# Output of a DFT surrogate for materials that may not exist (not calculations)

We ran ML-r2SCAN+rVV10 on Rb2Ag2PdS3 in P2_1/m and found that its modulus of rigidity is 12.6 GPa. When Rb2ZnI4 in Pnma is calculated with ML-r²SCAN, the modulus of rigidity is 4.42 GPa. We ran ML-r²SCAN on CeCo4Si2Sb4 in P1 and found that its modulus of rigidity is 70 GPa. When La3Cu4In7 in C2/m is calculated with ML-r²SCAN, the modulus of rigidity is 36.3 GPa. When CuSc3Se5 in P1 is calculated with ML-r2SCAN+rVV10, the modulus of rigidity is 34.1 GPa. We ran ML-r²SCAN on Hf5B2CTe2 in Pmm2 and found that its modulus of rigidity is 94 GPa. We ran ML-r²SCAN on ZrRh2Pt in P4/mmm and found that its modulus of rigidity is 129 GPa. We ran ML-r²SCAN on CuSc4Nb5O20 in P2/c and found that its modulus of rigidity is 71 GPa. When PdGe11O24 in C2 is calculated with ML-r2SCAN+rVV10, the modulus of rigidity is 90 GPa. We ran ML-r²SCAN on Mg3CdNi8Pd8O4 in P-3m1 and found that its modulus of rigidity is 57 GPa. We ran ML-r²SCAN on Zr3HgO in Pm-3m and found that its modulus of rigidity is 39.8 GPa. We ran ML-r2SCAN+rVV10 on Y3SbTe4As2S8 in P3221 and found that its modulus of rigidity is 13.2 GPa. We ran ML-r2SCAN+rVV10 on Ba3PdS2 in Pnma and found that its modulus of rigidity is 19.9 GPa. We ran ML-r²SCAN on KInSe2 in Pmmm and found that its modulus of rigidity is 20.1 GPa. When La6Tl2RuC3F12 in Pc is calculated with ML-r²SCAN, the modulus of rigidity is 29.2 GPa. When K2Be(C2O4)2 in Pnma is calculated with ML-r²SCAN, the modulus of rigidity is 11.6 GPa. We ran ML-r²SCAN on La2Ga2Sn3 in P4mm and found that its modulus of rigidity is 26.0 GPa. We ran ML-r²SCAN on Fe5Pd7 in C2/m and found that its modulus of rigidity is 52 GPa. We ran ML-r²SCAN on BaTiTeO6 in P-31c and found that its modulus of rigidity is 41.6 GPa. When Zr6Hg6C5 in P-6m2 is calculated with ML-r2SCAN+rVV10, the modulus of rigidity is 54 GPa. When Li2Al2Ga in Cmcm is calculated with ML-r²SCAN, the modulus of rigidity is 38.6 GPa. We ran ML-r²SCAN on Ca6TaO8 in Fm-3m and found that its modulus of rigidity is 71 GPa. We ran ML-r²SCAN on NaMgInO3 in Imm2 and found that its modulus of rigidity is 81 GPa. When CuLa2PtO6 in P2_1/c is calculated with ML-r2SCAN+rVV10, the modulus of rigidity is 50 GPa.